Surrogate-model predictions

Within ML-estimated HSE06, the S_{O}–P_{Si} pair in quartz (silicon dioxide) [P3_221] is found to have a binding energy (neutral pair from neutral constituents, energy cost of separating the pair) of 0.74 eV. The Mn_{Ga}–Ge_{Ga} pair in gallium(III) nitride (GaN) was studied in estimated HSE06, where its binding energy (neutral pair from neutral constituents, energy cost of separating the pair) equals 2.12 eV.